Crystal  Space group  Method  Remark  Result
Re₄PrSi₂  #166  ML-DFT (r2SCAN)  -  lightness (L*) 75.0
ScNiGa2 on AlGaAs2(110)  -  ML-r²SCAN with HSE06 band edges  this method failed a lab check  hole barrier height 1.03 eV
AgY₃  #71  ML-DFT (r2SCAN)  -  minimum unscreened plasma frequency 2.51 eV
ZnCuCaSe₂  #156  ML-r²SCAN shifted to the HSE06 gap  -  index of refraction for c-polarized light (589 nm) 3.01